Estimated by a model fitted to DFT

compound  functional  remark  W_sep [J/m2]
C2/c SrGa4O7(100) on P212121 BaSiO3(001)  estimated r²SCAN+rVV10  -  1.58
Im-3m Li(100) on Cmc21 Ca3Ti2O7(100)  estimated r²SCAN+rVV10  this method failed a lab check: work of separation  1.05
film of Nb(110) on YF3(111)  estimated r²SCAN+rVV10  this method failed a lab check: a work of adhesion's change between two substrates  0.95
I4/mcm Hf2Ge(211)/Cmcm NiB(010)  estimated r²SCAN+rVV10  -  3.39